At the ML-r2SCAN meta-GGA level, LiSbF$_4$ in No. 198 (absolute temperature 300 K) shows an isotope-pure lattice thermal conductivity (LTC) of 0.9 W m⁻¹ K⁻¹. At the ML-r2SCAN meta-GGA level, Ge3N4 in Fd-3m (at 300 K) shows an isotope-pure lattice thermal conductivity (LTC) of 56 W m⁻¹ K⁻¹. According to ML-r2SCAN+rVV10, K2SiS4 in C2/c (at 300 K) has an isotope-pure lattice thermal conductivity (LTC) of 0.8 W m⁻¹ K⁻¹. According to ML-r2SCAN+rVV10, LaInSe$_2$ in No. 38 (absolute temperature 300 K) has an isotope-pure lattice thermal conductivity (LTC) of 2.5 W m⁻¹ K⁻¹. According to ML-r2SCAN meta-GGA, FrNaPo in P4/nmm has an isotopically pure average lattice thermal conductivity at 300 K (r2SCAN, BTE) of 0.9 W m⁻¹ K⁻¹. At the ML-r2SCAN meta-GGA level, MnTi$_4$O$_9$ in No. 85 (absolute temperature 300 K) shows an isotope-pure lattice thermal conductivity (LTC) of 4 W m⁻¹ K⁻¹. At the ML-r2SCAN+rVV10 level, Tl$_2$Hg$_3$S$_4$ in No. 15 (absolute temperature 300 K) shows an isotope-pure lattice thermal conductivity (LTC) of 0.6 W m⁻¹ K⁻¹. According to ML-r2SCAN+rVV10, AgScS2 in P-3m1 (at 300 K) has an isotope-pure lattice thermal conductivity (LTC) of 1.5 W m⁻¹ K⁻¹. According to ML-r2SCAN meta-GGA, K$_2$PbS$_3$ in No. 36 (absolute temperature 300 K) has an isotope-pure lattice thermal conductivity (LTC) of 0.7 W m⁻¹ K⁻¹. According to ML-r2SCAN meta-GGA, SrSnGe$_2$S$_4$ in No. 26 (absolute temperature 300 K) has an isotope-pure lattice thermal conductivity (LTC) of 1.4 W m⁻¹ K⁻¹. At the ML-r2SCAN+rVV10 level, Fe3B4Se3S9 in Pbca (temperature: 300) shows an isotopically pure average lattice thermal conductivity at 300 K (r2SCAN, BTE) of 5 W m⁻¹ K⁻¹. At the ML-r2SCAN+rVV10 level, HfZr$_3$S$_2$O$_6$ in No. 164 (absolute temperature 300 K) shows an isotope-pure lattice thermal conductivity (LTC) of 10 W m⁻¹ K⁻¹. According to ML-r2SCAN meta-GGA, AlCuHgAs$_4$P$_2$ in No. 36 has an isotopically pure average lattice thermal conductivity at 300 K (r2SCAN, BTE) of 1.5 W m⁻¹ K⁻¹. At the ML-r2SCAN+rVV10 level, BiTl(BO3)2 in R-3 shows an isotopically pure average lattice thermal conductivity at 300 K (r2SCAN, BTE) of 3 W m⁻¹ K⁻¹. At the ML-r2SCAN meta-GGA level, AgGaSc$_4$S$_8$ in No. 173 (absolute temperature 300 K) shows an isotope-pure lattice thermal conductivity (LTC) of 1.8 W m⁻¹ K⁻¹. At the ML-r2SCAN+U+rVV10 level, LiCrGe$_2$O$_6$ in No. 15 (absolute temperature 300 K) shows an isotope-pure lattice thermal conductivity (LTC) of 7 W m⁻¹ K⁻¹.